{"compound": "bilayer Ni2AgS4", "method": "ML-r2SCAN+rVV10", "remark": "this method failed a lab check", "work of separation W_sep [J/m²]": 0.503}
{"compound": "two-layer MgCl2 (bulk space group 164)", "method": "ML-r2SCAN+rVV10", "remark": "this method failed a lab check", "work of separation W_sep [J/m²]": 0.168}
{"compound": "bilayer LaAgP2As6", "method": "ML-r2SCAN+rVV10", "remark": "this method failed a lab check", "work of separation W_sep [J/m²]": 0.340}
{"compound": "bilayer FeTe", "method": "ML-r2SCAN+rVV10", "remark": "this method failed a lab check", "work of separation W_sep [J/m²]": 0.324}